Machine-learning estimates, not calculations

Q: What does ML-predicted HSE06 give for Si on Hf's site next to Te on O's site in monoclinic HfO2 (remark: shallow levels aren't counted)?
A: The transition level above valence band (0/-2) is 5.15 eV.